Properties predicted by machine learning for real and hypothetical materials (not calculations).

formula; symmetry; theory; result
SmVO₄; P4₁; ML-r2SCAN; clamped-ion dielectric permittivity ε(∞) 4.4
Na₂CdBr₂Cl₂; Cmmm; ML-r2SCAN; high-frequency dielectric constant ε∞ (r2SCAN) 3.0